Estimates, from a fitted model

For each compound: ML-estimated modulus of compression [GPa]; ML-estimated thermal conductivity [W/(cm K)]; ML-estimated formation energy [eV/atom]; ML-estimated average volume per atom [Å³ per atom]; ML-estimated shear modulus [GPa]
PbBiO2N, 83 0.0199 -0.72 15.67 45.4
SrIn2C2, 84 0.098 0.09 18.59 57
Hf2LuW, 104 0.201 -0.07 21.8 45.2
Cr0.3Fe0.7O2H, 144 0.0496 -1.58 8.59 69
Cr2SnO4, 129 0.0360 -2.06 11.92 59
F4Tc, 27.4 0.0276 -2.28 13.06 19.4
Ba2CaMn(P2O7)2, 65 0.0175 -2.95 13.50 35.2
Eu2Gd4Tl2S9, 55 0.0110 -2.03 25.7 28.8
K3LuP2, 25.2 0.0153 -0.79 31.2 12.0
Rb2Ba(CO3)2, 35.0 0.0118 -2.21 16.54 13.3
Cs2Dy(AsO4)2, 46.0 0.0171 -2.34 18.24 24.5
Li4Nd6Hf6W2O29, 137 0.0171 -3.33 12.67 66
Ni0.4Fe0.6S1.33, 84 0.0427 -0.53 15.46 40.9
Cu0.4Zn0.6Se [P6_3mc], 64 0.052 -0.58 21.5 22.6
CoF, 105 0.122 -1.59 11.43 34.1
La3H8, 69 0.0389 -0.63 11.78 40.9
TaAsO, 187 0.054 -1.59 14.79 81
ordered Sn0.25Ge0.75Se, 35.2 0.0084 -0.33 24.2 16.4
Nb3Si0.891N0.009, 179 0.132 -0.37 16.87 87
NbAl2, 141 0.257 -0.40 16.07 93
Fe1.8Mg0.2SiO4, 146 0.0295 -2.29 10.77 55
Ca2HoNbO6, 145 0.0223 -3.43 13.01 78
NaScH4, 36.3 0.057 -0.46 10.67 26.9
NaLi4FeO4, 78 0.0389 -1.96 10.12 45.2